Machine-learning estimates, not calculations

At the estimated HSE level, a substitutional In atom adjacent to a substitutional Hf atom in silicon shows a binding energy (positive if they attract) (Hf_Si(0) + In_Si(-1) → Hf_Si–In_Si(-1)) of -0.01 eV.
At the estimated HSE level, a substitutional Sr atom adjacent to a substitutional N atom in carbon (space group Fd3̄m) shows a binding energy (positive if they attract) (N_C(+1) + Sr_C(-2) → N_C–Sr_C(-1)) of 5.16 eV.
According to ML-estimated HSE, an interstitial C atom adjacent to Cl incorporated on the O sublattice in cuprite cuprous oxide has a binding energy (positive if they attract) (between neutral defects) of 0.82 eV.
According to ML-HSE, an interstitial Li atom adjacent to Sr incorporated on the Al sublattice in corundum (alumina) has a binding energy (positive if they attract) (Sr_Al(+1) + Li_i(+1) → Sr_Al–Li_i(+2)) of 0.14 eV.
According to ML-HSE, an interstitial Cr atom adjacent to an interstitial Cl atom in gallium antimonide has a binding energy (positive if they attract) (Fermi level at the conduction band's bottom) of 0.47 eV.
At the ML-HSE level, Zr incorporated on the Ga sublattice adjacent to Se incorporated on the N sublattice in gallium nitride shows a binding energy (positive if they attract) (Se_N(+1) + Zr_Ga(+1) → Se_N–Zr_Ga(+2)) of -0.68 eV.
At the ML-HSE level, an interstitial H atom adjacent to an interstitial Cu atom in α-quartz silica shows a binding energy (positive if they attract) (Cu_i(+1) + H_i(-1) → Cu_i–H_i(0)) of 2.32 eV.
At the ML-predicted HSE level, B on In's site next to Mo on In's site in zinc-blende InP (space group F-43m) shows a binding energy (positive if they attract) (B_In(0) + Mo_In(+1) → B_In–Mo_In(+1)) of 0.06 eV.
At the ML-estimated HSE level, Zn incorporated on the Ge sublattice adjacent to Ga incorporated on the Ge sublattice in argutite (germanium dioxide) shows a binding energy (positive if they attract) (Fermi level at the conduction band's bottom) of -0.79 eV.
At the ML-estimated HSE level, an interstitial Fe atom adjacent to Cl incorporated on the O sublattice in monoclinic zirconia shows a binding energy (positive if they attract) (Cl_O(+1) + Fe_i(0) → Cl_O–Fe_i(+1)) of 0.27 eV.
At the estimated HSE level, Nb on Al's site next to interstitial H in wurtzite AlN (space group P63mc) shows a binding energy (positive if they attract) (between neutral defects) of 3.01 eV.
At the estimated HSE level, an interstitial vanadium atom adjacent to Sc incorporated on the Hf sublattice in baddeleyite-type hafnium oxide shows a binding energy (positive if they attract) (Sc_Hf(-1) + vanadium_i(+2) → Sc_Hf–vanadium_i(+1)) of 0.85 eV.
At the estimated HSE level, Ga on Mg's site next to Te on O's site in MgO (space group Fm-3m) shows a binding energy (positive if they attract) (Fermi level at the valence band's top) of -0.95 eV.
At the estimated HSE level, Si on Mo's site next to interstitial Na in 2H-MoS2 (space group P63/mmc) shows a binding energy (positive if they attract) (Fermi level at the conduction band's bottom) of 1.14 eV.
At the surrogate HSE level, an interstitial Li atom adjacent to Al incorporated on the Ga sublattice in gallium arsenide shows a binding energy (positive if they attract) (Al_Ga(0) + Li_i(+1) → Al_Ga–Li_i(+1)) of -0.06 eV.
According to ML-estimated HSE, a substitutional Te atom adjacent to a substitutional Be atom in germanium has a binding energy (positive if they attract) (Fermi level at the conduction band's bottom) of 1.35 eV.